Cu3Au(111) on BeO(10−10) (wurtzite structure) by ML-r²SCAN+rVV10 (remark: this method failed a lab check) => work of separation 0.65 J/m²
Li(110) on PbO(001) (litharge structure) by ML-r²SCAN+rVV10 (remark: this method failed a lab check) => work of separation 0.42 J/m²
SnO2(110)–Ru(0001) interface by ML-r²SCAN+rVV10 (remark: this method failed a lab check) => work of separation 2.02 J/m²
CuAlO2(01−12)–Re(0001) interface by ML-r²SCAN+rVV10 (remark: this method failed a lab check) => work of separation 1.62 J/m²